Estimates from a network trained on simulations for known or invented materials:

| crystal | symmetry | system | functional | remark | result |
|---|---|---|---|---|---|
| (NH4)3CsZn4Cl12 | Aea2 | S_Cl | an ML model of the study of a defect (r²SCAN+rVV10, against HSE06's band edges, with one trapped carrier's self-interaction removed) | further charges may be stable | defect formation energy E_f (EF at midgap, most favorable chemical potentials) 1.31 eV |
| lanthanum niobate | Pnna | Nb_i, at the allowed chemical potentials that minimize its formation energy | ML-r²SCAN with HSE06 band edges | further charges may be stable | defect formation enthalpy with the Fermi energy at midgap -0.90 eV |
| La2Cu2O2TeS | P4mm | Nd_La, at the allowed chemical potentials that minimize its formation energy | ML-r²SCAN with HSE06 band edges | further charges may be stable | defect formation enthalpy with the Fermi energy at midgap -0.05 eV |
| antimony trisulfide | Pnma | As_S, at the allowed chemical potentials that minimize its formation energy | ML-r²SCAN+rVV10 with HSE06 band edges | further charges may be stable | defect formation enthalpy with the Fermi energy at midgap 0.63 eV |
| W2O3S | Cmc21 | I_S, at the allowed chemical potentials that minimize its formation energy | ML-r²SCAN+rVV10 with HSE06 band edges | further charges may be stable | defect formation enthalpy with the Fermi energy at midgap 2.87 eV |
| C10H6ClNO2 | P21/c | V_H, at the allowed chemical potentials that minimize its formation energy | ML-r²SCAN with HSE06 band edges | further charges may be stable | defect formation enthalpy with the Fermi energy at midgap 1.60 eV |
| PtAs2 | Pa-3 | Se on As's site, in the growth that favours it most | ML-r²SCAN with HSE06 band edges | further charges may be stable | defect formation enthalpy with the Fermi energy at midgap 0.14 eV |
| Ag4HgGe2S7 | Cc | P_Ge, at the allowed chemical potentials that minimize its formation energy | ML-r²SCAN with HSE06 band edges | further charges may be stable | defect formation enthalpy with the Fermi energy at midgap 0.29 eV |
| ErAlF6 | R-3 | Er_i, at the allowed chemical potentials that minimize its formation energy | ML-r²SCAN with HSE06 band edges | further charges may be stable | defect formation enthalpy with the Fermi energy at midgap -0.29 eV |
| SrYCuTe3 | Pnma | Pm_Y, at the allowed chemical potentials that minimize its formation energy | ML-r²SCAN+rVV10 with HSE06 band edges | further charges may be stable | defect formation enthalpy with the Fermi energy at midgap 0.05 eV |
| MgGa2SiAs4 | I-42m | Tm on Mg's site, in the growth that favours it most | ML-r²SCAN with HSE06 band edges | further charges may be stable | defect formation enthalpy with the Fermi energy at midgap 1.83 eV |
| BiRuSe | P21/c | Te_Se, at the allowed chemical potentials that minimize its formation energy | ML-r²SCAN with HSE06 band edges | further charges may be stable | defect formation enthalpy with the Fermi energy at midgap 0.14 eV |
| Sc3RhO6 | R-3 | interstitial As | an ML model of the study of a defect (r²SCAN, against HSE06's band edges) | further charges may be stable | defect formation energy E_f (EF at midgap, most favorable chemical potentials) 6.43 eV |
| BaPdS2 | Cmcm | Y_Ba, at the allowed chemical potentials that minimize its formation energy | ML-r²SCAN+rVV10 with HSE06 band edges | further charges may be stable | defect formation enthalpy with the Fermi energy at midgap 0.99 eV |
| Y5CuW8O32 | C2 | W_i, at the allowed chemical potentials that minimize its formation energy | ML-r²SCAN with HSE06 band edges | further charges may be stable | defect formation enthalpy with the Fermi energy at midgap 6.12 eV |
| MnMoO4·H2O | P-1 | O vacancy, in the growth that favours it most | ML-r²SCAN with HSE06 band edges | further charges may be stable | defect formation enthalpy with the Fermi energy at midgap 2.09 eV |
| Ra4RhTaO8 | Cmmm | O_i, at the allowed chemical potentials that minimize its formation energy | ML-r²SCAN with HSE06 band edges | further charges may be stable | defect formation enthalpy with the Fermi energy at midgap 1.23 eV |
| ScSb3Te6 | R-3m | O_Sb | an ML model of the study of a defect (r²SCAN+rVV10, against HSE06's band edges) | further charges may be stable | defect formation energy E_f (EF at midgap, most favorable chemical potentials) 2.05 eV |
| Zn2Pt3O8 | P4332 | N_O, at the allowed chemical potentials that minimize its formation energy | ML-r²SCAN with HSE06 band edges | further charges may be stable | defect formation enthalpy with the Fermi energy at midgap 3.09 eV |
| Cu2CdSnSe3S | Cm | In on Sn's site, in the growth that favours it most | ML-r²SCAN with HSE06 band edges | further charges may be stable | defect formation enthalpy with the Fermi energy at midgap 0.50 eV |
| Cu4SiP8 | I41/a | O_P, at the allowed chemical potentials that minimize its formation energy | ML-r²SCAN with HSE06 band edges | further charges may be stable | defect formation enthalpy with the Fermi energy at midgap 2.53 eV |
| TlAlGeS$_{3}$ | No. 11 | substitutional Ce impurity at the Ge site, in the growth regime where the defect forms most readily | ML-r²SCAN with HSE06 band edges | further charges may be stable | defect formation enthalpy with the Fermi energy at midgap 2.59 eV |
| Sr6ZrO8 | Fm-3m | Li_Sr | an ML model of the study of a defect (r²SCAN, against HSE06's band edges, with one trapped carrier's self-interaction removed) | further charges may be stable | defect formation energy E_f (EF at midgap, most favorable chemical potentials) 0.25 eV |
| calcium titanate | Pnma | N_O | an ML model of the study of a defect (r²SCAN, against HSE06's band edges) | further charges may be stable | defect formation energy E_f (EF at midgap, most favorable chemical potentials) 2.10 eV |
| Nb3V2Sb5F50 | P-1 | Sb vacancy, in the growth that favours it most | ML-r²SCAN with HSE06 band edges | further charges may be stable | defect formation enthalpy with the Fermi energy at midgap 6.38 eV |
| ordered In0.75Al0.25As | P-43m | In_Al, at the allowed chemical potentials that minimize its formation energy | ML-r²SCAN with HSE06 band edges | further charges may be stable | defect formation enthalpy with the Fermi energy at midgap -0.06 eV |
| ZnPdF6 | R-3 | Au on Pd's site, in the growth that favours it most | ML-r²SCAN with HSE06 band edges | further charges may be stable | defect formation enthalpy with the Fermi energy at midgap 1.51 eV |
| Al3In2Ga2B3As10 | P-1 | S_As, at the allowed chemical potentials that minimize its formation energy | ML-r²SCAN+rVV10 with HSE06 band edges | further charges may be stable | defect formation enthalpy with the Fermi energy at midgap 1.13 eV |
| BeZnSeS | R3m | V_Zn, at the allowed chemical potentials that minimize its formation energy | ML-r²SCAN with HSE06 band edges | further charges may be stable | defect formation enthalpy with the Fermi energy at midgap 0.16 eV |
| AgCuSiSe3 | Cc | Al_i | an ML model of the study of a defect (r²SCAN+rVV10, against HSE06's band edges) | further charges may be stable | defect formation energy E_f (EF at midgap, most favorable chemical potentials) 3.34 eV |
| CaBi2O4 | C2/m | La_Ca, at the allowed chemical potentials that minimize its formation energy | ML-r²SCAN with HSE06 band edges | further charges may be stable | defect formation enthalpy with the Fermi energy at midgap -0.14 eV |
| Cu2InBS4 | Amm2 | S vacancy, in the growth that favours it most | ML-r²SCAN with HSE06 band edges | further charges may be stable | defect formation enthalpy with the Fermi energy at midgap 1.23 eV |